WSi2(001) (I4/mmm) on a NdSe2(100) (P21/c) substrate was studied in ML-r²SCAN+rVV10 (remark: this method failed a lab check), where its separation work equals 1.16 J m-2.
Within ML-r²SCAN, a-Si0.54Al0.34Sr0.12O1.71 (remark: a learned potential made the glass) is found to have a formation energy per atom of -3.06 eV/atom.
the K0.5Ag0.5TaO3–K0.5Ag0.5NbO3 heterointerface, (001) orientation, at the in-plane lattice constant of LaScO3 was studied in an ML model of a dielectric-dependent hybrid + spin-orbit coupling (remark: this method failed a lab check), where its band offset CBM(second layer) − CBM(first layer) equals -0.66 eV.
MnTeAsO3 (space group R3m, No. 160) was studied in ML-r²SCAN, where its ion-clamped dielectric constant (r²SCAN) equals 4.97.
monolayer SnSe2 contacted by Rh(100) was studied in ML-r²SCAN+rVV10, where its unrelaxed W_sep equals 5.18 J m-2.
monolayer WSi2N4 contacted by ZrN(100) was studied in ML-r²SCAN+rVV10 with HSE06 band edges (remark: this method failed a lab check), where its electron Schottky barrier equals -0.05 eV.
CsRbSc6In6(PO2)2F40 (space group P-1, No. 2) was studied in ML-GW (G₀W₀@r²SCAN), where its estimated band gap E_g equals 8.66 eV.
Within ML-r²SCAN+rVV10 with HSE06 band edges, Ce(001) on a rutile-structured TiO2(100) substrate is found to have an electron Schottky barrier of 0.24 eV.
Within ML-r²SCAN, B3H3SeS2 (space group C2/m, No. 12) is found to have a high-frequency dielectric constant of 3.96.
A substitutional Li impurity at the Zn site in ZnP2S6 (space group C2/c, No. 15) was studied in ML-r²SCAN with HSE06 band edges (remark: further charges may be stable), where its (−/0) acceptor level above the valence band equals 0.62 eV.
Within ML-r²SCAN, H-terminated diamond(110) contacted by PtIn2 is found to have an interfacial energy per unit area (γ_int) of 0.06 J m-2.
Ba6MnAs6P2 (space group P-1) was studied in ML-r²SCAN+rVV10, where its bulk modulus K equals 41.2 GPa.